Machine-learning estimates for materials that may not exist

| formula | space group | case | method | remark | result |
|---|---|---|---|---|---|
| tetragonal Tl4GeS4 | #114 | - | ML-r²SCAN | - | polaronic hole mass 1.5 m0 |
| Tm14MnTe4Ir3 | C2/m | - | ML-r²SCAN | - | reflection dip wavelength λ_dip 462 nm |
| orthorhombic Hf2Ta4GeBi2B3 | #63 | - | ML-r²SCAN | - | density of states at the Fermi level 0.35 per eV per atom |
| orthorhombic AgZrNi | #62 | - | ML-r²SCAN | - | hyperbolic bandwidth 0.00 eV |
| monoclinic La4Fe3SnGe6 | #11 | - | ML-r²SCAN | - | cohesive energy per atom 4.7 eV atom⁻¹ |
| TiRu5 | Cmmm | - | ML-r²SCAN | - | unsigned degree of spin polarisation at EF 1 % |
| tetragonal Y2Pd2Pb | #127 | - | ML-r²SCAN | - | 550 nm reflectance 49 % |
| orthorhombic Rb2Ta2AlFeTc2O16 | #40 | - | ML-r²SCAN | - | net spin moment 0.00 μ_B/atom |
| monoclinic BaLiC2SeF7 | #6 | - | ML-r²SCAN | - | elastic constant C66 12 GPa |
| cubic Y8Bi3Sb3 | #221 | - | ML-r²SCAN+rVV10 | - | absorptive part of the interband relative permittivity at 2 eV 9 |
| Ni14GaZn | P4/mmm | - | ML-r²SCAN | - | CIELAB lightness L* 85 |
| rhombohedral CaPdO3 | #167 | - | ML-r²SCAN shifted to the HSE06 gap | - | optical anisotropy Δn in the long-wavelength limit 0.09 |
| cubic CuVGa2 | #225 | - | ML-r²SCAN | - | 650 nm reflectance 50 % |
| tetragonal V4CuZn | #123 | - | ML-r²SCAN | - | elastic constant C33 199 GPa |
| glassy (La0.55B0.45)2O3 | - | - | ML-r²SCAN with HSE06's shift | a learned potential made the glass; this method failed a lab check | refractive index at 633 nm 1.89 |
| BaY2O6 | P-31m | neutral O vacancy | ML-r²SCAN | - | ΔM_tot per vacancy -0.04 μB |
| monoclinic Sr8ON2 | #12 | neutral vacant nitrogen site (Vac_N) | ML-r²SCAN | - | ΔM_tot per vacancy 0.00 μB |
| Mg3Ag4Sn | P4/mmm | - | ML-r²SCAN | - | net spin moment 0.00 μ_B/atom |
| monoclinic Sc2CoSi2 | #12 | - | ML-r²SCAN | - | 650 nm reflectance 48 % |
| orthorhombic Zn3Ru4Al | #47 | - | ML-r²SCAN | - | resistivity–mean free path product along the best axis 6.2 ×10⁻¹⁶ Ω m² |
| tetragonal Zn2Ag3Pt4Au3 | #115 | - | ML-r²SCAN | - | E_form (SOC) -0.2 eV atom⁻¹ |
| trigonal In5As3Se3 | #157 | at 300 K | ML-r²SCAN | - | c-axis phonon thermal conductivity kph 3.4 W/(m·K) |
| Ag2CuMgF6 | P21/c | - | ML-r²SCANh | - | mean atomic volume 12 Å³/atom |
| monoclinic CaNaScS3 | #11 | - | ML-r²SCAN | - | F_vib(298 K) -5 meV atom⁻¹ |